Predictions of a model fitted to DFT for known or invented materials (not simulated directly):

double-layer FePSe4 | ML-r2SCAN+rVV10 (remark: this method failed a lab check) | work of adhesion: 0.256 J m⁻²
Cd6Mg3PSb13Sr11 (C2/m) | ML-r2SCAN meta-GGA | ion-clamped dielectric constant (r²SCAN): 10.6
Lu2Sb3Se9Y (Fmm2), (100)-oriented surface, from the bulk band edges | ML-HSE06 hybrid DFT | VBM depth below vacuum: 5.19 eV
interface between BaSi and ZnS(110) | ML-r2SCAN with HSE06 band edges (remark: this method failed a lab check) | electron Schottky barrier: 0.83 eV
a-Zr75N25 | ML-r2SCAN meta-GGA (remark: a learned potential made the glass) | energy of formation: -0.78 eV per atom
BaO6TiY2 (P2_1), Rb_{Ba} | ML-r2SCAN with HSE06 band edges (remark: further charges may be stable) | (0/-) thermodynamic transition level above the valence band edge: 1.06 eV
Al2Ga2O9P2 (Pbam), Ga_{P}, at the allowed chemical potentials that minimize its formation energy | ML-r2SCAN with HSE06 band edges (remark: further charges may be stable) | formation energy for E_F in the middle of the band gap: 1.57 eV
TiMnNbPd (P4/mbm) | ML-r2SCAN meta-GGA | ω_p: 4.00 eV
TeO3(12-32)/cubic ZnS(110) heterostructure | ML-r2SCAN+rVV10 with HSE06 band edges | valence band lineup (TeO3 measured from ZnS): -2.17 eV
Ge2O7Sc2 (C2/c) | ML-r2SCAN meta-GGA | electron effective mass m*: 1.40 mₑ
CErRh3 (Pmmn) | ML-HSE06 hybrid DFT (remark: 4f levels left out) | predicted E_gap: 0.00 eV
Ga2N4SnZn (I-42m), neutral V_{N}, N-rich limit | ML-r2SCAN meta-GGA | ΔE_f: 1.86 eV
InPS3Zn3 (R3m), In_{P} | ML-DD-RSH-CAM (remark: further charges may be stable) | (0/-) thermodynamic transition level above the valence band edge: 1.87 eV
Zn in Al at 450 K | ML-r2SCAN meta-GGA | grain boundary segregation free energy: -0.16 eV
Ag16Ba8Se32SiSn7 (Cc), neutral V_{Se}, Se-rich limit | ML-r2SCAN meta-GGA | ΔE_f: 1.08 eV
AlLaLi2Se4 (I-42m) | ML-HSE06 hybrid DFT | predicted E_gap: 2.47 eV